ML-r²SCAN with HSE06 band edges gives AlGaAs₂(110) with a WNi₄ overlayer (remark: this method failed a lab check) an E_c − E_F at the interface of 0.87 eV. ML-r²SCAN with HSE06 band edges gives AlGaN₂(0001) with a TaC overlayer (remark: this method failed a lab check) an E_c − E_F at the interface of 2.04 eV. ML-r²SCAN with HSE06 band edges gives Ge(100) with a ScCu overlayer (remark: this method failed a lab check) an E_c − E_F at the interface of 0.23 eV. ML-r²SCAN with HSE06 band edges predicts that ZnO(0001) with a Mg₂Au overlayer (remark: this method failed a lab check) has an E_c − E_F at the interface of -0.51 eV. ML-r²SCAN with HSE06 band edges predicts that H-terminated diamond(100) with an ErAu₂ overlayer (remark: this method failed a lab check; 4f levels left out) has an E_c − E_F at the interface of 4.43 eV. ML-r²SCAN with HSE06 band edges predicts that Nb3Ga2 on In2AsP(001) (remark: this method failed a lab check) has an E_c − E_F at the interface of -0.01 eV. ML-r²SCAN with HSE06 band edges predicts that ScNi2 on Si(001), with segregated Zr (remark: this method failed a lab check) has an E_c − E_F at the interface of 0.31 eV. ML-r²SCAN with HSE06 band edges gives Si(111) with a HfSn overlayer, with Ag segregation (remark: this method failed a lab check) an E_c − E_F at the interface of 0.37 eV.